Approximate values from a learned model for known or invented materials (not first-principles results):

Compound & Symmetry & System & Theory & Remark & Result \\
\hline
trigonal Y$_{3}$Au$_{2}$Ga$_{3}$ & P3m1, #156 & - & ML-DFT (r2SCAN) & - & formation energy per atom -0.83 eV/atom \\
HfTi4Nb2 & R-3m & - & ML-DFT (r2SCAN) & - & formation energy per atom 0.07 eV/atom \\
glassy Ga$_{0.93}$Ta$_{0.07}$O$_{1.57}$ & - & - & ML-r2SCAN+rVV10 & a learned potential made the glass & Young's modulus (Y) 114 GPa \\
trigonal Be$_{3}$InGa$_{2}$As$_{3}$S$_{3}$ & P3m1, #156 & - & ML-DFT (r2SCAN) & - & optical dielectric constant 7.67 \\
ZrNb2C3 & I4/mmm & (100) surface & ML-DFT (r2SCAN) & - & work function Φ 3.37 eV \\
NbAs2O7 & P21 & at 300 K & ML-DFT (r2SCAN) & - & lattice thermal conductivity without isotope scattering 1.71 W/(m K) \\
triclinic Ba$_{3}$Co$_{4}$O$_{9}$ & P$\bar{1}$, #2 & - & ML-DFT (r2SCAN) & - & conduction-band effective mass 20.5 m0 \\
rhombohedral InSnSe & R$\bar{3}$m, #166 & - & ML-DFT (r2SCAN) & - & predicted band gap 0.00 eV \\